Crystal  Symmetry  Theory  Result
ClCsHfSe2  P2_1/m  ML-r2SCAN+rVV10 shifted to the HSE06 gap  onset of direct absorption at 10 per μm 2.84 eV
Nb2O13Pd3Si  P4/mmm  ML-DFT-r2SCAN  ionic permittivity 20.9
AsCaIr6W5Zn4  Fdd2  ML-DFT-r2SCAN  transverse sound speed 2.35 km/s
AgCs2H3  C2/c  ML-DFT-r2SCAN  ionic permittivity 4.34
CuNa3O9Pa2Zn  C2/c  ML-r2SCAN shifted to the HSE06 gap  refractive index at long wavelengths 2.10
GeS4Tl2  Fd-3m  ML-DFT-r2SCAN  lowest plasmon 6.6 eV
BeNbPt6  Pmmm  ML-DFT-r2SCAN  resistivity times mean free path along worst axis 24.2 ×10⁻¹⁶ Ω m²
thallium antimony sulfide  P-3  ML-DFT-r2SCAN  vibrational free energy (50 K) 22.7 meV/atom